# ML estimates for real and hypothetical materials

According to an ML model of a dielectric-dependent hybrid with spin–orbit coupling, β-InGaO3/β-Al0.25In0.25Ga1.5O3 on β-Al0.75In0.5Ga0.75O3(010) (remark: this method failed a lab check) has a conduction band offset of the second layer with respect to the first layer of 0.7 eV.
According to ML-r2SCAN+rVV10, the MgBr2(0001) (P-3m1)/CaMoO4(112) (I41/a) interface (remark: this method failed a lab check) has a work of separation of 0.2 J/m^2.
According to ML-r2SCAN, amorphous Mo83La10Ni7 alloy (remark: a learned potential made the glass) has a formation energy E_f of 0.3 eV atom⁻¹.
At the ML-HSE06 level, the (001) face of CaWO3 (calcium tungsten oxide) (space group P21/c) (from the bulk band edges) shows an ionization potential (IP) of 3.8 eV.
According to ML-r2SCAN+rVV10, Na3Ca3AlSb4 (sodium calcium aluminum antimonide) (space group P63mc) has a shear elastic modulus of 19 GPa.
At the ML-r2SCAN+rVV10 level, Rh(111) in contact with LiGaO2(100) (β-NaFeO2 structure) (remark: this method failed a lab check) shows a work of separation of 2.0 J/m^2.
According to ML-r2SCAN, SrPtN (space group Iba2) has a bulk elastic modulus of 102 GPa.
At the ML-r2SCAN+rVV10 with HSE06 band edges level, hydrogen at the sulfur position in ordered Hg0.75Cd0.25S (space group I-42m) (remark: further charges may be stable) shows a (+1/0) charge transition level above the VBM of 0.8 eV.
According to ML-r2SCAN, a-TiO2-Al2O3-La2O3-ZrO2 (molar ratio 42.7:19.3:14:24) (remark: a learned potential made the glass) has a static relative permittivity εr of 20.
At the ML-r2SCAN+D3 level, a-Se48S24Sb18Si10 (remark: a learned potential made the glass) shows an energy of formation of -0.2 eV atom⁻¹.
According to ML-HSE06, SrZrZn2O7 (strontium zirconium zinc oxide) (space group C2) has an estimated VBM–CBM gap of 4.2 eV.
At the ML-r2SCAN level, the (20-1) face of Hf2CuGe2 (hafnium copper germanide) (space group C2/m) shows a r2SCAN-calculated adsorption energy E_ads for NH3 of -1.1 eV.
According to ML-r2SCAN, CaSnSe2O6(211) (space group C2/c) (from the bulk band edges) has an ionization potential (IP) of 6.1 eV.
According to ML-r2SCAN+rVV10, the (110) face of Pt-Hg-Bi compound PtHgBi (space group F-43m) has a work function φ of 4.4 eV.
According to ML-r2SCAN, FrP3O8 (space group P-3) has an electron band mass of 0.5 m0.
At the ML-r2SCAN level, a-SiO2/(Ce,Eu)Ox/a-HfO2 (Ce:Eu = 50:50 in the interlayer) (remark: a learned potential made the glass; this method failed a lab check; the HfO2 is largely crystalline) shows a Vth shift of -0.45 V.
According to ML-r2SCAN+rVV10, a-C0.52H0.48 (2.347 g/cc) (remark: a learned potential made the glass) has an E of 333 GPa.
At the ML model of the study of a defect (r2SCAN, against HSE06's band edges) level, an oxygen-site vacancy in Mg3BeO4 (magnesium beryllium oxide) (space group Cm) (remark: further charges may be stable) shows a defect formation energy at mid-gap under the most favorable growth conditions of 0.3 eV.
At the ML-HSE06 level, an yttrium-site vacancy in Y3InO6 (yttrium indium oxide) (space group R-3) (remark: further charges may be stable) shows a (+1/0) charge transition level above the VBM of 1.2 eV.
According to ML-r2SCAN+rVV10, V2NiTe6 (vanadium nickel telluride) (space group P-3m1) has a shear elastic modulus of 18 GPa.
At the ML-r2SCAN with hybrid band edges level, an amorphous Zr0.7Ga0.3O1.85 gate dielectric on GaN (remark: a learned potential made the glass; this method failed a lab check) shows a conduction band offset (CBO, the insulator minus the semiconductor) of 1.4 eV.
According to ML-r2SCAN with HSE06 band edges, N on Ge's site in Sr2Ge3O8 (space group P-3) (in the growth that favours it most) (remark: further charges may be stable) has a formation energy for EF in the middle of the band gap of 5.3 eV.
At the ML-r2SCAN+rVV10 with HSE06 band edges level, gallium at the niobium position in Au3NbTe4 (gold niobium telluride) (space group P-43m) (in the growth that favours it most) (remark: further charges may be stable) shows a formation energy for EF in the middle of the band gap of 0.9 eV.
At the ML-r2SCAN+rVV10 level, a dilute Al solute in Bi (space group P63/mmc) shows an enthalpy of dissolution of the solute from its elemental form of 0.7 eV.
At the ML-r2SCAN with HSE06's shift level, a-Al2O3-SiO2-SnO2 (molar ratio 73.9:13.9:12.2) (remark: a learned potential made the glass; this method failed a lab check) shows an estimated optical band gap Eg from the Tauc plot of 4.6 eV.
According to ML-HSE06, BaMnIn2Co3Te6 (space group P212121) has an ε_inf of 11.
At the ML-r2SCAN level, Sr5(BO3)3F (space group Cm) shows a mh* of 5 m0.
At the ML-r2SCAN+U level, HgMg15TiSi7O32 (space group Cm) shows a shear elastic modulus of 85 GPa.
At the ML-r2SCAN level, the Ir-V compound IrV2 (space group Fd-3m) shows a bulk elastic modulus of 274 GPa.
According to ML-r2SCAN+rVV10, Sn5O6 (tin oxide) (space group P21/c) (at 300 K) has a kL (no isotope scattering) of 5 W m⁻¹ K⁻¹.
At the ML-r2SCAN level, Li3Bi2ScS6 (lithium bismuth scandium sulfide) (space group R3m) shows a mh* of 0.7 m0.
According to ML-r2SCAN, a Pt3Si/O-terminated diamond(111) Schottky contact has an interfacial energy γ of -2.8 J/m^2.